Output of a DFT surrogate for materials that may not exist (not calculations)

Formula, Symmetry, Case, Functional, Remark, Result
CoPdTeO6, P-31c, -, "ML-HSE06, on the structure from r2SCAN+U", -, high-frequency dielectric constant (HSE06) 5.56
cubic Na6O5PI, F-43m, -, ML-HSE06, -, high-frequency relative permittivity 2.53
tetragonal InRhCoPd, I4mm, -, ML-r²SCAN, -, bulk elastic modulus 171 GPa
MgPd on a ZnO (000-1) substrate, -, -, ML-r2SCAN with HSE06 band edges, this method failed a lab check, electron Schottky barrier 0.12 eV
cubic In4Rh3Th3, I-43d, -, ML-r²SCAN, -, bulk elastic modulus 106 GPa
Al0.51Si0.28La0.21O0.854N0.524 glass, -, -, ML-r2SCAN+rVV10, a learned potential made the glass, modulus of elasticity in tension 132 GPa
(010) orthorhombic BaHg2S3 surface, Cmc21, from the bulk band edges, ML-r2SCAN+rVV10, -, VBM depth below vacuum 5.67 eV
As33Se63Te4 glass, -, -, ML-r2SCAN with HSE06's shift, a learned potential made the glass; this method failed a lab check, estimated Tauc optical gap 1.46 eV
amorphous Si10Se5Te54S31, -, -, ML-r²SCAN, a learned potential made the glass, static dielectric constant 21.1
K2AuTaSe4, Fddd, -, ML-r2SCAN+rVV10, -, m_h 1.21 m_e
tetragonal Ta5B2As, I4/mcm, "neutral missing B atom (v_B), B-rich chemical potentials", ML-r²SCAN, -, E_form 3.11 eV
orthorhombic Nb2NdCsO7, Pmc21, -, ML-r²SCAN, -, shear modulus G 39.7 GPa
amorphous Al76Ge24 oxide, -, -, ML-r2SCAN+rVV10, a learned potential made the glass, E_form -2.80 eV atom⁻¹
Sr8MgAl2, Immm, "Sr and Al on each other's sites, charge: 0", ML-r²SCAN, -, formation energy of a close antisite pair 1.33 eV
PdIn on an InAs (001) substrate, -, -, ML-r²SCAN, -, energy per unit interface area 0.82 J/m^2
Pb3Mo on amorphous SiO2, -, -, ML-r²SCAN, a learned potential made the glass; this method failed a lab check, effective workfunction Φ_eff 3.93 eV
1L GaTe in contact with TiN (110), -, -, ML-r2SCAN+rVV10 with HSE06 band edges, this method failed a lab check, electron Schottky barrier 0.44 eV
(10-10) hexagonal FeNb3Zr2 surface, P63/mmc, -, ML-r²SCAN, -, surface energy 2.16 J/m^2
film of Fm-3m Cu (100) on Cmcm V2B3 (010), -, -, ML-r2SCAN+rVV10, this method failed a lab check, work of separation 3.72 J/m^2
orthorhombic SbB2Se4, Cmc21, -, ML-r²SCAN, without LO-TO splitting, highest phonon wavenumber at q = 0 (without LO–TO splitting) 749 1/cm
Y2Hf4Mg13Ta21N37, Cmm2, -, ML-r²SCAN, -, bulk elastic modulus 270 GPa
Si0.46875Ge0.53125/Si0.34375Ge0.65625 on Ge(110), -, -, ML-HSE06+SOC, this method failed a lab check, valence band offset E_v(Si0.46875Ge0.53125) − E_v(Si0.34375Ge0.65625) -0.07 eV
hexagonal CaB3, P63/mmc, -, ML-r²SCAN, -, shear modulus G 97 GPa
SrAg2Ga2, I4/mmm, (103) surface, ML-r²SCAN, -, work function 3.57 eV
amorphous Hf65Ti28Pt7 oxide, -, -, ML-r2SCAN+rVV10, a learned potential made the glass, density (d) 8.05 g/cm3
Mn3TeSe2, P63/mmc, -, ML-r2SCAN+rVV10, -, E_f -0.77 eV atom⁻¹
orthorhombic Ca10Sr3As20S, Pnma, -, ML-r2SCAN+rVV10, -, electron band mass 0.50 m_e
α-W, -, dilute Fe solute, ML-r²SCAN, -, impurity solution energy relative to its pure element 0.96 eV
orthorhombic Pb2BaO5, Pna21, -, ML-HSE06, -, ε_s 16.6
87HfO2-8.7Ta2O5-4.3GeO2 glass (mol%), -, -, ML-r²SCAN, a learned potential made the glass, static dielectric constant 18.7
(101) tetragonal RhCu surface, P4/mmm, -, ML-r²SCAN, -, DFT-r2SCAN adsorption energy of atomic oxygen 0.33 eV
tetragonal Pt2Zn23Zr3Mg2, P4/mmm, "neutral missing Zr atom (v_Zr), Zr-rich chemical potentials", ML-r²SCAN, -, E_form 2.29 eV